Provenance: each value below was estimated by a machine-learned model emulating the named method, and none was calculated or measured. Some random noise has been added.

System: an interface between V and Si(110) containing the In-on-Si substitution (remark: an idealized interface); functional: surrogate r²SCAN; interface segregation energy (lowest-energy interface site minus semiconductor bulk site): -1.05 eV.
For an interstitial Pt atom located at the Si(001)/MoN boundary (remark: an idealized interface), we find the surrogate r²SCAN interfacial segregation energy to be -1.11 eV.
Result for a substitutional P atom located at the Si(111)/Hf5Ge3 boundary (remark: an idealized interface), surrogate r²SCAN level, interface segregation energy: -0.9 eV.
The surrogate r²SCAN dopant segregation energy (best interface site relative to the semiconductor interior, negative if the interface is preferred) for the VN/Si(110) interface with C occupying one Si site (remark: an idealized interface) is -0.59 eV.
This section concerns the W5Si3 (W5Si3 type)/Si(111) interface with an interstitial Ta atom (remark: an idealized interface), whose energy of segregation (dopant at the optimal interface site minus dopant in the semiconductor) in surrogate r²SCAN is about -3.29 eV.
